Calculated results with some random noise added

* 4H-SiC, F on C's site next to Ti on Si's site: approximate HSE06 charge transition level (+3/+1) below the conduction band minimum 1.78 eV
* HfSiO4 in I41/amd, F on O's site next to Si on Hf's site: approximate HSE06 (remark: F_O–Si_Hf(-5) can rearrange into a lower defect; some electrons of F_O–Si_Hf(-5) may be the host's own; F_O–Si_Hf(-5) may not be converged) E_C − ε(-1/-5) -0.08 eV